Neural-network predictions for real and hypothetical materials

RuRh7 (Fm-3m), (1 0 0) surface by ML-RPBE -> ΔE_H (RPBE) -0.49 eV
ThPaO4 (R-3m), (01-15) surface by ML-DFT (r2SCAN) -> adsorption energy E_ads of O at the r2SCAN level -1.68 eV
SmNi3Ge (P4/nmm), (2 0 1) surface by ML-DFT (r2SCAN) -> adsorption energy E_ads of H at the r2SCAN level -0.87 eV
Ni2Se (Pnma), (1 1 1) surface by ML-DFT (r2SCAN) -> CO adsorption energy (r2SCAN) -1.62 eV
FeBe4B (R3m), (0001) surface by ML-DFT (r2SCAN) -> adsorption energy E_ads of H at the r2SCAN level -0.78 eV
BaAgSe2 (P4/nmm), (1 1 2) surface by ML-DFT (r2SCAN) -> adsorption energy E_ads of H at the r2SCAN level 0.06 eV
chalcopyrite CdSiSb2, (1 0 0) surface by ML-RPBE -> ΔE_H (RPBE) 0.09 eV
LiHf3 (I4/mmm), (1 1 2) surface by an ML model of the study of adsorption in HSE06+D4 (starting from r2SCAN's structures) -> H adsorption energy (HSE06+D4) -1.31 eV